## PdTeBrCl (P$\bar{1}$, #2)
ML-rev-vdW-DF2 results
formation energy: -0.47 eV/atom

## orthorhombic OsSb$_2$(110)/cubic Mg$_2$Sn(111) junction
ML-r²SCAN+rVV10 with HSE06 band edges results
valence offset (film less substrate): -0.85 eV

## Au$_3$PdAgAl$_3$Sr$_2$ (P$\bar{4}$m2, #115)
ML-r2SCAN results
shear modulus: 20.8 GPa

## Zr8Si15 (P21/m)
ML-r2SCAN results
phonon-limited resistivity at 300 K: 37.3 μΩ cm

## cubic InSb(110)/cubic Si(100) junction
ML-r²SCAN+rVV10 with HSE06 band edges results
valence offset (film less substrate): 0.22 eV

## Ga$_{12}$Pd$_6$Al (Pmm2, #25)
ML-r2SCAN results
formation energy: -0.42 eV/atom

## a-Sn$_{0.82}$Si$_{0.12}$Mg$_{0.06}$O$_{1.94}$
ML-r²SCAN+rVV10 results
remark: a learned potential made the glass
density: 5.94 g/cm³

## W$_2$HfNa$_2$TeO$_{12}$ (C2/m, #12), neutral $\mathrm{Vac_{O}}$, O-rich
ML-HSE06 results
formation energy: 2.05 eV

## amorphous Ti47Ta32Nb21 oxide
ML-r²SCAN with HSE06's shift results
remark: a learned potential made the glass; this method failed a lab check
predicted Tauc gap: 4.17 eV

## Cd0.75Mg0.25Se/Cd0.875Mg0.125Se0.375Te0.625 on CdTe(110)
ML-HSE06 + SOC results
remark: this method failed a lab check
hole barrier from the first layer into the second: -0.43 eV

## Hg$_{0.4375}$Cd$_{0.5625}$S$_{0.0625}$Se$_{0.9375}$/In$_{0.8125}$Al$_{0.1875}$As$_{0.8125}$Sb$_{0.1875}$ (substrate: InSb(110))
ML-HSE06 + SOC results
remark: this method failed a lab check
hole barrier from the first layer into the second: -0.53 eV

## amorphous As19Ge5Te76
an ML model of a learned potential results
density: 5.55 g/cm³

## TbTlP$_2$Se$_6$ (I$\bar{4}$m2, #119), carriers: holes
ML-HSE06 with spin-orbit coupling where it matters, averaged at 300 K, over all directions results
mean hole mass in HSE06: 0.94 mₑ

## arsenene monolayer on a Sc(0001) electrode
ML-r²SCAN+rVV10 with HSE06 band edges results
remark: this method failed a lab check
electron barrier: 1.18 eV

## ScVRu2 (Fm-3m), (111) surface
ML-r²SCAN+rVV10 results
surface energy: 2.91 J/m2

## Al$_{0.5}$In$_{0.5}$As/Al$_{0.25}$In$_{0.75}$P (substrate: InP(001))
ML-HSE06 + SOC results
remark: this method failed a lab check
hole barrier from the first layer into the second: 0.22 eV